# Learned estimates of DFT results for known or invented materials

VSi2 on β-Ga2O3(-201) | ML-r2SCAN with HSE06 band edges (remark: this method failed a lab check) | n-SBH: -0.09 eV
Ti5Te4/N-terminated diamond (001) metal-semiconductor junction | ML-r2SCAN with HSE06 band edges (remark: this method failed a lab check) | n-SBH: 3.24 eV
Er5Si3 on Si(111), with segregated Se | ML-r2SCAN with HSE06 band edges (remark: this method failed a lab check; 4f levels left out) | n-SBH: 0.32 eV
TiRh3 on AlP(001) | ML-r2SCAN with HSE06 band edges (remark: this method failed a lab check) | n-SBH: 0.72 eV
CaGe on BAs(001) | ML-r2SCAN with HSE06 band edges (remark: this method failed a lab check) | n-SBH: 1.20 eV
NbH2 on InP(001) | ML-r2SCAN with HSE06 band edges (remark: this method failed a lab check) | n-SBH: 0.27 eV
HfIr3/Si (001) metal-semiconductor junction | ML-r2SCAN with HSE06 band edges (remark: this method failed a lab check) | n-SBH: 0.50 eV
YGe/GaN (0001) metal-semiconductor junction | ML-r2SCAN with HSE06 band edges (remark: this method failed a lab check) | n-SBH: 0.95 eV
Y3Ge5 on O-terminated diamond(110) | ML-r2SCAN with HSE06 band edges (remark: this method failed a lab check) | n-SBH: 3.45 eV
WB2 on CdS(10-10) | ML-r2SCAN with HSE06 band edges (remark: this method failed a lab check) | n-SBH: 0.08 eV
WRh3 on SiGe(001) | ML-r2SCAN with HSE06 band edges (remark: this method failed a lab check) | n-SBH: 0.75 eV
NiGe on β-Ga2O3(-201) | ML-r2SCAN with HSE06 band edges (remark: this method failed a lab check) | n-SBH: 0.61 eV
VGe2/AlGaN2 (000-1) metal-semiconductor junction | ML-r2SCAN with HSE06 band edges (remark: this method failed a lab check) | n-SBH: 1.69 eV
Au2Pb on N-terminated diamond(111) | ML-r2SCAN with HSE06 band edges (remark: this method failed a lab check) | n-SBH: 0.47 eV
ScH2 on diamond(110) | ML-r2SCAN with HSE06 band edges (remark: this method failed a lab check) | n-SBH: 4.31 eV
ScB12/GaSb (001) metal-semiconductor junction | ML-r2SCAN with HSE06 band edges (remark: this method failed a lab check) | n-SBH: 0.31 eV
VPt/CdS (0001) metal-semiconductor junction | ML-r2SCAN with HSE06 band edges (remark: this method failed a lab check) | n-SBH: -0.02 eV
Nb3Ir on Ge(001) | ML-r2SCAN with HSE06 band edges (remark: this method failed a lab check) | n-SBH: 0.51 eV
CoGa/ZnO (0001) metal-semiconductor junction | ML-r2SCAN with HSE06 band edges (remark: this method failed a lab check) | n-SBH: -0.07 eV
Ni3Sb on Ga2AsSb(001) | ML-r2SCAN with HSE06 band edges (remark: this method failed a lab check) | n-SBH: 0.17 eV
Y on 6H-SiC(000-1) | ML-r2SCAN with HSE06 band edges (remark: this method failed a lab check) | n-SBH: 1.99 eV
MgCu2/6H-SiC (0001) metal-semiconductor junction | ML-r2SCAN with HSE06 band edges (remark: this method failed a lab check) | n-SBH: 1.31 eV
Hf3Ge2 on Si(110), with segregated Te | ML-r2SCAN with HSE06 band edges (remark: this method failed a lab check) | n-SBH: 0.24 eV
ScB2/c-BN (110) metal-semiconductor junction | ML-r2SCAN with HSE06 band edges (remark: this method failed a lab check) | n-SBH: 3.00 eV
Ni2Ga3/ZnS (001) metal-semiconductor junction | ML-r2SCAN with HSE06 band edges (remark: this method failed a lab check) | n-SBH: 1.39 eV
TaV2/Ge (111) metal-semiconductor junction | ML-r2SCAN with HSE06 band edges (remark: this method failed a lab check) | n-SBH: 0.55 eV
VPd3 on CdS(0001) | ML-r2SCAN with HSE06 band edges (remark: this method failed a lab check) | n-SBH: 0.11 eV
YGa2 on GaP(001) | ML-r2SCAN with HSE06 band edges (remark: this method failed a lab check) | n-SBH: 0.96 eV
VB2/AlGaAs2 (001) metal-semiconductor junction | ML-r2SCAN with HSE06 band edges (remark: this method failed a lab check) | n-SBH: 0.86 eV
Pd3Sn on InP(110) | ML-r2SCAN with HSE06 band edges (remark: this method failed a lab check) | n-SBH: 0.37 eV
Ni2In3/InP (110) metal-semiconductor junction | ML-r2SCAN with HSE06 band edges (remark: this method failed a lab check) | n-SBH: 0.39 eV
Hf2Au on GaN(0001) | ML-r2SCAN with HSE06 band edges (remark: this method failed a lab check) | n-SBH: 0.94 eV